Throughout this document, values are a machine-learned model's estimates of what the named functional would produce, not calculations or measurements. Some random noise has been added.

Our surrogate r2SCAN estimate of the segregation energy per atom (most stable interface position minus a position inside the semiconductor) for substitutional Ga on the Si site located at the SiGe(110)/NiSi boundary (remark: an idealized interface) is -0.1 eV.
The surrogate HSE06 value of the defect-defect binding energy for the H_i defect paired with Li occupying one Ti site at nearest-neighbour distance in TiO2 (I41/amd) (remark: all defects neutral) is about 3.71 eV.
Surrogate r2SCAN segregation energy for Ti3Pt5 on Si(111) with a substitutional Ge atom at the interface (remark: an idealized interface): -0.17 eV.
Going by surrogate HSE06, the defect-defect binding energy for the 1NN complex of a single Ti adatom with In on the W sublattice in monolayer WS2 (remark: all defects neutral) should be 2.8 eV.
This section concerns BaO-ended cubic perovskite-type BaTiO3(001) covered first with 6.3 atoms/nm² of Zr and then with Mo(110) (remark: this method failed a lab check: a work of adhesion's change between two substrates), whose relaxed work of separation (cost per unit area of detaching the film, with the impurity on the more favourable face) in surrogate r2SCAN+rVV10 is 1.7 J/m².
Property: work of separation; system: Cr(110) deposited over 4.1 atoms/nm² of C on HfO2(111) (baddeleyite structure) (remark: this method failed a lab check: a work of adhesion's change between two substrates); surrogate r2SCAN+rVV10 value: 1.25 J/m2.
With surrogate HSE06, the interstitial-to-cluster binding energy for a cluster of three Be substituted next to a vacancy in Ge after capturing a single H interstitial (remark: all defects neutral) is 1.8 eV.
The surrogate HSE06 result for the pair dissociation energy (energy needed to split the neutral pair into isolated neutral defects) of the In-on-Ge substitution immediately neighbouring the Co_Si substitutional defect in SiGe (F-43m) is about 0.6 eV.
The short answer is that the surrogate r2SCAN+rVV10 work of separation for Ir(111)/B-ended VB2(0001) (aluminium diboride structure) with 3.7 F atoms per square nanometre between film and substrate (remark: this method has passed no lab check, and failed one on pairs that react) is about 1.3 J/m2.
